Properties predicted by machine learning for possibly hypothetical materials (not calculations):

We ran ML-r²SCAN on sodium silver phosphide (Na2AgP) in Cmcm, orthorhombic and found that its optical permittivity ε_opt is 8.8.

When the Mg2Er–gallium nitride (10-10) interface is calculated with ML-r2SCAN with HSE06 band edges (remark: this method failed a lab check; 4f levels left out), the Ec − EF at the interface is 0.73 eV.

We ran ML-r²SCAN on MoReNi14 intermetallic in P4/mmm, tetragonal and found that its Drude plasma frequency is 2.77 eV.

We ran ML-r²SCAN on the yttrium dihydride–germanium(110) interface and found that its interfacial energy σ is 0.25 J m-2.

When silicon ditelluride (10-10)/NaPrS2(10-11) [R-3m] is calculated with ML-r2SCAN+rVV10 with HSE06 band edges (remark: this method failed a lab check; 4f levels left out), the Ec − EF at the interface is 1.56 eV.

When magnesium indium sulfide (MgIn2S4) in Fd-3m, cubic is calculated with ML-DD-RSH-CAM with spin-orbit coupling, the predicted band gap Eg is 3.28 eV.

When amorphous Ti46Al26Hf19Si9 oxynitride with 26% N is calculated with ML-r2SCAN+rVV10 (remark: a learned potential made the glass), the ΔEf is -2.83 eV per atom.

We ran ML-HSE on magnesium manganese titanium oxide (Mg2MnTiO6) in I4/m, tetragonal and found that its predicted band gap Eg is 3.23 eV.